Approximate values from a learned model (not simulated directly):

| compound | space group | case | theory | formation energy of a pair of neighbouring anti-site defects [eV] |
|---|---|---|---|---|
| Ge3TeS2 | C2/m | Te–Ge antisite pair, charge: 0 | ML-r2SCAN+rVV10 | 1.17 |
| Ba3Sn3AsAu2 | Pmmm | As–Au antisite pair, charge: 0 | ML-r2SCAN+rVV10 | 0.40 |